Learned estimates of DFT results for possibly hypothetical materials

1. Cd₂Se₃Zn (Cc): ML-r2SCAN (remark: without LO-TO splitting) highest phonon wavenumber at q = 0 (without LO–TO splitting) 213 cm-1
2. film of P-3m1 Er₂O₂Se(0001) on Pn-3m SiC₂N₄(110): ML-r2SCAN+rVV10 (remark: this method failed a lab check) W_sep 0.63 J/m^2
3. AuScY(1 2 1) (Pnma): ML-PBEsol surface formation energy 1.38 J/m^2
4. Ba3Sc4O9 (R-3m), K on Ba's site: ML-DD-RSH-CAM (remark: further charges may be stable) (+/0) donor level above the valence band 0.92 eV
5. InSn2I5 (F-43c), (311) surface: ML-r2SCAN DFT-r2SCAN adsorption energy of atomic oxygen 1.32 eV
6. Cmcm Sr₂Ta₂O₇(010)/P-3m1 SrMg₂Sb₂(0001) interface: ML-r2SCAN+rVV10 with HSE06 band edges valence band offset Ev(Sr₂Ta₂O₇) − Ev(SrMg₂Sb₂) -4.19 eV
7. Im-3m Ir₃Ge₇(110) deposited on I-42d AgInS₂(101): ML-r2SCAN+rVV10 with HSE06 band edges (remark: this method failed a lab check) Schottky barrier Φn 0.29 eV
8. As₂Mg₂O₅ (P-1): ML-r2SCAN and HSE06 static dielectric constant κ 7.1
9. Al₂N₁₀Y₄Zr₃ (C2/c), at a temperature of 300 K: ML-r2SCAN isotope-pure lattice thermal conductivity (LTC) 4.1 W/mK
10. junction between InAs₁₋ₓPₓ (x = 0.25) and Zn₀.₇₅Mg₀.₂₅S₀.₃₁₂₅Te₀.₆₈₇₅ (substrate: InP(001)): ML-HSE06 + SOC (remark: this method failed a lab check) conduction band offset Ec(Zn₀.₇₅Mg₀.₂₅S₀.₃₁₂₅Te₀.₆₈₇₅) − Ec(InAs₀.₇₅P₀.₂₅) 1.05 eV
11. Cd₃Cl₂S₂ (Pbcn): ML-r2SCAN high-frequency dielectric constant ε∞ (r2SCAN) 4.71
12. IrNi₂Ta (Cmcm): ML-r2SCAN ρ(300 K) 28.5 μΩ-cm